Estimates for ideal, clean interfaces

Within ML-predicted r²SCAN+rVV10, P6/mmm MgB2(10-10) on Fm-3m HfO2(110) (remark: this method failed a lab check: work of separation) is found to have a W_sep of 2.3 J/m2.

Within ML-predicted r²SCAN+rVV10, the hexagonal V2AlC(0001)/trigonal SiO2(10-11) interface (remark: this method failed a lab check: work of separation) is found to have a W_sep of 3.32 J/m2.

Within ML-predicted r²SCAN+rVV10, the interface between Pt(001) and NbSi2(0001) (remark: this method has passed no lab check, and failed one on pairs that react) is found to have a W_sep of 5.02 J/m2.

the cubic Na2S(111)/orthorhombic CaTiO3(010) interface was studied in ML-predicted r²SCAN+rVV10, where its W_sep equals 0.96 J/m2.

the orthorhombic Sr2In2O5(100)/cubic RbH(110) interface was studied in ML-predicted r²SCAN+rVV10, where its W_sep equals 1.69 J/m2.

P63/mmc PtSn(10-11) on Fm-3m SnTe(100) was studied in ML-predicted r²SCAN+rVV10 (remark: this method failed a lab check: work of separation), where its W_sep equals 1.6 J/m2.

the fcc Au(100)/Td-TaIrTe4(001) interface was studied in ML-predicted r²SCAN+rVV10, where its W_sep equals 0.93 J/m2.

Within ML-predicted r²SCAN+rVV10, Fm-3m NdSe(100) on Fm-3m LiCl(100) (remark: this method failed a lab check: work of separation) is found to have a W_sep of 0.4 J/m2.

Within ML-predicted r²SCAN+rVV10, the orthorhombic SrNbO3(010)/orthorhombic Rb2Se3(010) interface (remark: this method failed a lab check: work of separation) is found to have a W_sep of 1.12 J/m2.

Within ML-predicted r²SCAN+rVV10, Pbam Ru5Si3(010) on R-3m NaN3(11-20) (remark: this method failed a lab check: work of separation) is found to have a W_sep of 0.76 J/m2.

Pm-3n V3Sn(100) on Pm-3m TbZn(100) was studied in ML-predicted r²SCAN+rVV10, where its W_sep equals 3.46 J/m2.

Within ML-predicted r²SCAN+rVV10, the tetragonal TiGa3(001)/anti-ThCr2Si2-type Gd2BiO2(101) interface is found to have a W_sep of 1.68 J/m2.

Within ML-predicted r²SCAN+rVV10, the B2 YAg(110)/orthorhombic CrB(010) interface is found to have a W_sep of 3.37 J/m2.

the cubic BAs(110)/rhombohedral NaErS2(10-14) interface was studied in ML-predicted r²SCAN+rVV10, where its W_sep equals 0.4 J/m2.

Within ML-predicted r²SCAN+rVV10, the TiSi2(021) [Cmcm]/trigonal Pr2O3(0001) interface (remark: this method failed a lab check: work of separation) is found to have a W_sep of 1.22 J/m2.

the hexagonal BaAg5(0001)/cubic Si(111) interface was studied in ML-predicted r²SCAN+rVV10 (remark: this method failed a lab check: work of separation), where its W_sep equals 2.21 J/m2.

the hexagonal Ti3Se4(11-20)/cubic GeTe(111) interface was studied in ML-predicted r²SCAN+rVV10 (remark: this method failed a lab check: work of separation), where its W_sep equals 0.44 J/m2.

Within ML-predicted r²SCAN+rVV10, the cubic V3Si(100)/rock-salt LuN(100) interface (remark: this method failed a lab check: work of separation) is found to have a W_sep of 2.59 J/m2.

Within ML-predicted r²SCAN+rVV10, the interface between Be(0001) and VN(110) (remark: this method has passed no lab check, and failed one on pairs that react) is found to have a W_sep of 3.07 J/m2.

Within ML-predicted r²SCAN+rVV10, the rock-salt GdSb(100)/tetragonal Ta4N5(001) interface is found to have a W_sep of 1.79 J/m2.

the bcc Ta(100)/rhombohedral SrCN2(01-12) interface was studied in ML-predicted r²SCAN+rVV10 (remark: this method failed a lab check: work of separation), where its W_sep equals 1.2 J/m2.

Within ML-predicted r²SCAN+rVV10, the tetragonal CrO2(100)/TiO2(110) [P4_2/mnm] interface (remark: this method failed a lab check: work of separation) is found to have a W_sep of 1.09 J/m2.

Within ML-predicted r²SCAN+rVV10, the rhombohedral PdCoO2(01-12)/cubic FeCo(110) interface is found to have a W_sep of 3.03 J/m2.

Within ML-predicted r²SCAN+rVV10, the tetragonal PdHg(111)/δ-NbN(100) interface is found to have a W_sep of 1.83 J/m2.

the cubic LuRh2(111)/cubic ZrB12(111) interface was studied in ML-predicted r²SCAN+rVV10, where its W_sep equals 5.89 J/m2.

the rhombohedral Ge4As2Te7(0001)/hexagonal CaAgP(10-10) interface was studied in ML-predicted r²SCAN+rVV10, where its W_sep equals 0.89 J/m2.

Within ML-predicted r²SCAN+rVV10, the β′-TaRu(111)/rhombohedral RbTbSe2(10-11) interface (remark: this method failed a lab check: work of separation) is found to have a W_sep of 1.5 J/m2.

the cubic Co2MnSi(110)/orthorhombic Cu3Sn(100) interface was studied in ML-predicted r²SCAN+rVV10, where its W_sep equals 2.94 J/m2.

the CrB-type NiB(110)/hexagonal NbB2(0001) interface was studied in ML-predicted r²SCAN+rVV10, where its W_sep equals 5.01 J/m2.

Within ML-predicted r²SCAN+rVV10, the rhombohedral Ti2O3(0001)/stannite Cu2CdGeTe4(110) interface (remark: this method failed a lab check: work of separation) is found to have a W_sep of 1.23 J/m2.

Within ML-predicted r²SCAN+rVV10, the tetragonal Cu2CdGeSe4(001)/cubic Cu3NbSe4(100) interface is found to have a W_sep of 0.73 J/m2.

P4/mmm MnGa(001) on P42/mnm IrO2(110) was studied in ML-predicted r²SCAN+rVV10, where its W_sep equals 4.23 J/m2.